Predictions of a model fitted to DFT for possibly hypothetical materials (not calculations):

Task: estimate the ML-r2SCAN+U result for the CaTi2O4 (114) surface [I41/a].
Answer: surface energy 1.20 J/m2

Task: estimate the ML-DFT-r2SCAN result for the HfSr2S4 (001) surface [Pnma].
Answer: surface energy 0.50 J/m2

Task: estimate the ML-DFT-r2SCAN result for the ZrCo7Ga16 (110) surface [I4/mmm].
Answer: surface energy 1.34 J/m2

Task: estimate the ML-r2SCAN+rVV10 result for the PdSiTe (210) surface [P213].
Answer: surface energy 0.90 J/m2